## AlNi5Te2 [No. 139]
ML-r²SCAN+rVV10 results
second-order elastic constant C11: 140 GPa

## Pt5Pd22Fe2Ga2 [No. 12]
ML-r2SCAN results
second-order elastic constant C11: 274 GPa

## LiSc6Ga4SnRh2 [Cmmm]
ML-r2SCAN results
second-order elastic constant C11: 156 GPa

## Ga2Mg2O5 [No. 160]
ML-r2SCAN results
second-order elastic constant C11: 298 GPa

## SnCu2Rh4Mg [No. 166]
ML-r2SCAN results
second-order elastic constant C11: 302 GPa

## InPd2Sr [No. 166]
ML-r2SCAN results
second-order elastic constant C11: 122 GPa

## K2Na4Zn2O5 [I212121]
ML-r²SCAN+rVV10 results
second-order elastic constant C11: 98 GPa

## Mn2Ti4Hf [No. 166]
ML-r2SCAN results
second-order elastic constant C11: 175 GPa

## Zn4FeSc3 [No. 139]
ML-r2SCAN results
second-order elastic constant C11: 149 GPa

## GaY5La3Sr [No. 99]
ML-r2SCAN results
second-order elastic constant C11: 66 GPa

## La2Rh4Al3As [P-4m2]
ML-r2SCAN results
second-order elastic constant C11: 170 GPa

## RuBi4In6O7 [No. 123]
ML-r²SCAN+rVV10 results
second-order elastic constant C11: 171 GPa

## Sc3OsW17C19 [P-62m]
ML-r2SCAN results
second-order elastic constant C11: 623 GPa

## Fe2Pu [No. 194]
ML-r2SCAN results
second-order elastic constant C11: 128 GPa

## SnK2CaSb2 [No. 164]
ML-r²SCAN+rVV10 results
second-order elastic constant C11: 57 GPa

## Bi2AlHfLa8C5 [No. 166]
ML-r2SCAN results
second-order elastic constant C11: 123 GPa